Formula & Symmetry & Functional & Spectral position of the reflectivity minimum [nm] \\
\hline
rhombohedral Na$_{8}$Sn$_{3}$ & R$\bar{3}$m & ML-r2SCAN & 562 \\
tetragonal Hf$_{5}$ScNbS$_{11}$ & P$\bar{4}$2$_{1}$m & ML-r2SCAN & 581 \\
orthorhombic Ca$_{5}$RuSn$_{2}$ & Pbam & ML-r2SCAN & 501 \\
cubic CaTaIr$_{4}$ & F$\bar{4}$3m & ML-r2SCAN & 672 \\
cubic MnPdSb$_{6}$ & Pn$\bar{3}$ & ML-r2SCAN & 488 \\
monoclinic Pt$_{2}$GeSi & P2$_{1}$/c & ML-r2SCAN & 658 \\
orthorhombic TaNb$_{3}$V$_{8}$C$_{12}$ & Pnma & ML-r2SCAN & 481 \\
orthorhombic BaYFe$_{10}$Ni$_{10}$W$_{4}$ & Imm2 & ML-r2SCAN & 528 \\